Formula; Symmetry; System; Method; Remark; Result
monolayer WS2/Sb(0001); -; -; ML-r2SCAN+rVV10 with HSE06 band edges; this method failed a lab check; electron injection barrier 0.4 eV
(0001)-oriented rhombohedral CoPoCl6 surface; R-3; from the bulk band edges; ML-HSE06; -; IP 8.0 eV
TiAlN2(110) [P4/mmm] [rock salt (100)] covered by Mo2C(101) [Pbcn], coincidence cell 4; -; -; ML-r2SCAN+rVV10; this method failed a lab check; work of separation 3.1 J/m^2
amorphous Ge29Se62Te9; -; -; ML-r2SCAN+D3; a learned potential made the glass; E_form -0.1 eV per atom
TlHg5O(OH)6F5; Pm; -; ML-HSE06; -; predicted energy gap 1.9 eV
(010)-oriented orthorhombic PtSc2As surface; Cmcm; -; ML-RPBE; -; C adsorption energy (RPBE) 3.5 eV
KxAg1−xNbO3 (x = 0.5)/La0.5Bi0.5Al0.25Sc0.75O3 heterojunction, strained to SrTiO3 (001); -; -; an ML model of a dielectric-dependent hybrid+SOC; this method failed a lab check; conduction band offset ΔE_c (positive if lower in K0.5Ag0.5NbO3) 1.5 eV
(20-1)-oriented monoclinic InIr5La2 surface; C2/m; -; ML-r2SCAN; -; work function 3.3 eV
AgInTeSe; Cc; N on Se's site; ML-r2SCAN+rVV10 with HSE06 band edges; further charges may be stable; ε(-1/0) − E_v 0.0 eV
orthorhombic hafnium carbodiimide (Hf(CN2)2); Pbcn; (211)-oriented surface; ML-r2SCAN; -; IP 6.4 eV
orthorhombic MgBaS2; Pnma; -; ML-r2SCAN and r2SCAN+rVV10; -; ε(0) 12
Hg4ZnAs2I4; I-4; -; ML-r2SCAN+rVV10; -; E_f -0.3 eV per atom
a-ZrO2 with a crystalline Tc overlayer; -; -; ML-r2SCAN; "a learned potential made the glass; this method failed a lab check"; effective workfunction Φ_eff 4.2 eV
(001)-oriented orthorhombic Nb2LaN3 surface; Immm; -; ML-r2SCAN; -; surface formation energy 1.4 J/m^2
P2/c GdTaO4(001) on Cmcm Sr2Ta2O7(010); -; -; ML-r2SCAN+rVV10; this method failed a lab check; work of separation 1.1 J/m^2
Al0.125Ga0.875As/In0.5Al0.3125Ga0.1875As0.875P0.125 on InP(001); -; -; ML-HSE06+SOC; this method failed a lab check; valence band offset ΔE_v (positive if lower in In0.5Al0.3125Ga0.1875As0.875P0.125) 0.3 eV
monolayer PdS2/Tl(10-10); -; -; ML-r2SCAN+rVV10 with HSE06 band edges; this method failed a lab check; electron injection barrier 0.4 eV
a-Al2O3 with a FeY overlayer; -; -; ML-r2SCAN; a learned potential made the glass; W_sep (unrelaxed) 3.0 J/m^2
Sc4Pd7Ge6; Im-3m; (110) surface; ML-r2SCAN; -; surface formation energy 1.4 J/m^2
amorphous B oxynitride with 20% N; -; -; ML-r2SCAN+rVV10; a learned potential made the glass; E_form -2.2 eV per atom
orthorhombic TaRb3Te4; Pnma; temperature: 300; ML-r2SCAN+rVV10; -; directionally averaged lattice thermal conductivity κ_l at 300 K for a monoisotopic composition (Peierls–Boltzmann equation, r2SCAN) 0.24 W m⁻¹ K⁻¹
CsHg2AlSe4; P3121; Cs on Hg's site; ML-r2SCAN+rVV10 with HSE06 band edges; further charges may be stable; ε(0/+1) − E_v 0.7 eV
K on top of β-Ga2O3(-201); -; -; ML-r2SCAN with HSE06 band edges; this method failed a lab check; electron injection barrier -0.1 eV
TiN(100) [Fm-3m] on a MgNb2O6(100) [Pbcn] substrate; -; -; ML-r2SCAN+rVV10 with HSE06 band edges; this method failed a lab check; electron injection barrier 0.9 eV